Learned estimates of DFT results for possibly hypothetical materials (not simulated directly)

When Al with H in solid solution (900 K) is calculated with ML-DFT-r2SCAN, the free energy of segregation to grain boundaries is -0.18 eV. When crystalline Be3AlC4 in contact with a-ZrO2 is calculated with ML-DFT-r2SCAN (remark: a learned potential made the glass), the unrelaxed work of separation is 3.43 J/m².